Values estimated by a neural network for materials that may not exist (not first-principles results).

* RbPrSnTe₂Se (Cmm2): ML-HSE06 (remark: 4f levels left out) predicted energy band gap 1.2 eV
* Ca₄Zr₄N₇ (P4₁22): ML-HSE06 predicted energy band gap 0.0 eV
* K₂TeS₃ (P3̄): ML-HSE06 predicted energy band gap 3.2 eV
* SrMg6Ni6 (Immm): ML-HSE06 predicted energy band gap 0.0 eV
* C₁₃H₁₁N₃O₂ (P1̄): ML-HSE06 predicted energy band gap 3.1 eV
* Cr₃Fe₄Sb₄ (P4mm): ML-HSE06 predicted energy band gap 0.0 eV
* Al₆SbP₅ (C2): an ML model of an optimally tuned hybrid with spin-orbit coupling predicted energy band gap 2.0 eV
* ScGaNiO₄ (Cm): ML-evGW0 predicted energy band gap 3.9 eV
* LaAg₂O₄ (I4₁/a): ML-HSE06 predicted energy band gap 1.4 eV
* Cu₄B₄TeSe₇ (P2): ML-HSE06 predicted energy band gap 2.2 eV
* Hf2Ti2MnNi2 (Cmm2): ML-HSE06 predicted energy band gap 0.0 eV
* KPF₆ (R3̄): ML-DD-r2SCANH predicted energy band gap 11.3 eV